According to ML-DFT (r2SCAN), CaBe8N6 (I-4) has an electron polaron mass of 0.73 m_e.

According to ML-r²SCAN with HSE06 band edges, the 6H-SiC(0001)/TaAl$_3$ interface (remark: this method failed a lab check) has a hole barrier of 1.78 eV.

At the ML-DFT (r2SCAN) level, Ti12Ag2PdAu (Pm-3) shows a longitudinal sound speed of 5.69 km/s.

According to ML-r²SCAN+U, the (010) surface of triclinic BaCrAs$_2$O$_7$ (P$\bar{1}$, triclinic) has a filled surface states above valence top of 0.305 eV.

At the ML-DFT (r2SCAN) level, orthorhombic CaZn$_2$CrN$_4$ (Pmn2$_1$, orthorhombic) shows a size of hydrostatic d of 0.97 pC/N.

At the ML-DFT (r2SCAN) level, the (010) surface of orthorhombic NaNH$_2$SO$_3$ (Pbcm, orthorhombic) shows an estimated gap at face of 5.75 eV.

At the ML-DFT (r2SCAN) level, tetragonal Y$_4$Hf$_8$Fe$_5$B$_{10}$Rh$_2$ (I4/mmm, tetragonal) shows a resistivity times mean free path of 33.8 ×10⁻¹⁶ Ω m².

At the ML-r²SCAN with HSE06 band edges level, ZrGe2 on AlN(10-10) (remark: this method failed a lab check) shows a hole barrier of 3.19 eV.